Machine-learning estimates, not calculations

formula; symmetry; system; method; remark; result
α-quartz silica; #154; (Li_i + As_Si) complex; surrogate DFT-HSE06; shallow levels aren't counted; transition level above valence band (+1/0) 2.85 eV
theta-Al2O3; C2/m; B on Al's site next to interstitial C; ML-estimated DFT-HSE06; shallow levels aren't counted; transition level above valence band (+1/0) 3.31 eV
monoclinic HfO2; P21/c; In on Hf's site next to interstitial Na; ML-estimated DFT-HSE06; shallow levels aren't counted; transition level above valence band (0/-2) 5.57 eV